Output of a DFT surrogate for real and hypothetical materials:

ML-r2SCAN run on LaSc7 (space group I-4) finished: absorptive part of the interband relative permittivity at 1.25 eV = 29
ML-r2SCAN run on La6ZnGe2Se14 (space group P3) finished: max. longitudinal piezo coefficient d = 15 pC/N
ML-r2SCAN run on SrCu2GeS4 (space group P21) finished: Fröhlich electron-phonon coupling parameter for holes = 1.4
ML-r2SCAN run on HfScZn5Fe5 (space group F-43m) finished: Θ_D = 356 K